Rough figures, taken from calculations and perturbed at random

crystal, case, theory, transition level above valence band (-1/-2) [eV]
monoclinic HfO2, Ta substituting for Hf beside La substituting for Hf, approximate HSE06, 5.35